Estimated by a model fitted to DFT

| formula | symmetry | case | method | remark | result |
|---|---|---|---|---|---|
| TiO2 | - | interstitial F in charge state -1, anatase | ML-HSE06 | - | hopping barrier for long-range diffusion 0.51 eV |
| zinc-blende AlAs | F-43m | chlorine atom occupying an arsenic site paired with a Se_As substitution | ML-HSE06 | - | defect-pair binding energy for Cl_As(+2) + Se_As(+1) → Cl_As–Se_As(+3) -0.58 eV |
| alpha-quartz SiO2 | - | N on the O sublattice directly beside Cd substituting for Si | surrogate HSE06 | shallow levels aren't counted | transition level for +1/0 relative to the VBM 1.92 eV |
| β-Ga2O3 | - | complex of Ta occupying one Ga site and the Fe-on-Ga substitution at nearest-neighbour separation | ML-HSE06 | - | binding energy for Fe_Ga(-1) + Ta_Ga(+1) → Fe_Ga–Ta_Ga(0) 0.66 eV |